{"formula": "PtBaTaSi", "sg": "No. 156", "xc": "ML-r²SCAN", "VLT (10 nm film) [%]": 33.6}
{"formula": "TlCs2", "sg": "No. 63", "xc": "ML-r²SCAN", "VLT (10 nm film) [%]": 54.9}
{"formula": "Pt6Ca2Ge3", "sg": "No. 189", "xc": "ML-r²SCAN", "VLT (10 nm film) [%]": 25.2}
{"formula": "PtAgO3", "sg": "No. 148", "xc": "ML-r²SCAN", "VLT (10 nm film) [%]": 75.0}
{"formula": "Pd8SbAs2", "sg": "No. 12", "xc": "ML-r²SCAN", "VLT (10 nm film) [%]": 28.4}
{"formula": "Mg9Ga2Pd4Pt2Rh", "sg": "P3m1", "xc": "ML-r²SCAN", "VLT (10 nm film) [%]": 35.4}
{"formula": "Ni12Hf5Ca3Ge12As4", "sg": "No. 157", "xc": "ML-r²SCAN", "VLT (10 nm film) [%]": 24.4}
{"formula": "Zr4Pd4Sr3", "sg": "No. 71", "xc": "ML-r²SCAN", "VLT (10 nm film) [%]": 32.7}
{"formula": "AuMgO2", "sg": "No. 65", "xc": "ML-r²SCAN", "VLT (10 nm film) [%]": 74.0}
{"formula": "La13BPt2Se3S4", "sg": "No. 12", "xc": "ML-r²SCAN", "VLT (10 nm film) [%]": 58.3}
{"formula": "Ca5Ge3", "sg": "No. 140", "xc": "ML-r2SCAN+rVV10", "VLT (10 nm film) [%]": 22.2}
{"formula": "Bi10N3", "sg": "R-3m", "xc": "ML-r2SCAN+rVV10", "VLT (10 nm film) [%]": 14.6}
{"formula": "La15AlGe13Bi4", "sg": "No. 97", "xc": "ML-r²SCAN", "VLT (10 nm film) [%]": 28.2}
{"formula": "AlPd2Ca5", "sg": "No. 140", "xc": "ML-r²SCAN", "VLT (10 nm film) [%]": 40.4}
{"formula": "TlPt2Ca3", "sg": "No. 71", "xc": "ML-r²SCAN", "VLT (10 nm film) [%]": 39.0}
{"formula": "Au2Mg3Ca", "sg": "No. 26", "xc": "ML-r²SCAN", "VLT (10 nm film) [%]": 28.9}
{"formula": "HfGa", "sg": "Cmcm", "xc": "ML-r²SCAN", "VLT (10 nm film) [%]": 31.5}
{"formula": "RhLi3", "sg": "No. 123", "xc": "ML-r²SCAN", "VLT (10 nm film) [%]": 35.6}
{"formula": "Y2Ni3ZnGe4", "sg": "P-4m2", "xc": "ML-r²SCAN", "VLT (10 nm film) [%]": 31.3}
{"formula": "GaMg4Sr", "sg": "No. 63", "xc": "ML-r²SCAN", "VLT (10 nm film) [%]": 18.4}
{"formula": "Ta2TlS4", "sg": "No. 11", "xc": "ML-r2SCAN+rVV10", "VLT (10 nm film) [%]": 53.2}
{"formula": "RhVB3", "sg": "No. 63", "xc": "ML-r²SCAN", "VLT (10 nm film) [%]": 19.7}
{"formula": "AuZrCu2P2", "sg": "P-3m1", "xc": "ML-r²SCAN", "VLT (10 nm film) [%]": 24.2}
{"formula": "Sc3Fe2Au", "sg": "No. 65", "xc": "ML-r²SCAN", "VLT (10 nm film) [%]": 33.7}
{"formula": "Ru2AlTa4Mg2Dy18", "sg": "No. 99", "xc": "ML-r²SCAN", "VLT (10 nm film) [%]": 24.0}
{"formula": "CaZnGe2Al", "sg": "No. 119", "xc": "ML-r²SCAN", "VLT (10 nm film) [%]": 21.7}
{"formula": "SnTi5Sb2", "sg": "No. 140", "xc": "ML-r²SCAN", "VLT (10 nm film) [%]": 33.3}
{"formula": "Sr6Cu12Si2Pt3", "sg": "C2/m", "xc": "ML-r²SCAN", "VLT (10 nm film) [%]": 35.6}
{"formula": "Ge4Zn3", "sg": "P6/mmm", "xc": "ML-r²SCAN", "VLT (10 nm film) [%]": 17.4}
{"formula": "Au5Zr4La", "sg": "No. 123", "xc": "ML-r²SCAN", "VLT (10 nm film) [%]": 33.9}
{"formula": "Ag4AuZn3Sr2", "sg": "No. 115", "xc": "ML-r²SCAN", "VLT (10 nm film) [%]": 36.0}
{"formula": "Co2AuAl", "sg": "P4/mmm", "xc": "ML-r²SCAN", "VLT (10 nm film) [%]": 24.5}